Compound, Method, Remark, Ideal work of separation [J m-2]
ThIr5(0001)/La2O2S(0001) junction, ML-r2SCAN+rVV10, this method failed a lab check, 1.81
TaB(010)/MgS(100) junction, ML-r2SCAN+rVV10, this method failed a lab check, 1.85
Pt(110)/Th(111) junction, ML-r2SCAN+rVV10, this method failed a lab check, 5.40
Pm-3m TmAu(110) on Fm-3m TaC(100), ML-r2SCAN+rVV10, this method failed a lab check, 2.28
"RbHoS2(10-14)/SrTe(100) junction, fit 2", ML-r2SCAN+rVV10, this method failed a lab check, 0.51
Mo2C(010)/Pm(0001) junction, ML-r2SCAN+rVV10, this method failed a lab check, 3.71
MoSi2(001)/ScNiSb(110) junction, ML-r2SCAN+rVV10, this method failed a lab check, 2.56
Y2C(0001)/MgB9N(10-11) junction, ML-r2SCAN+rVV10, this method failed a lab check, 3.29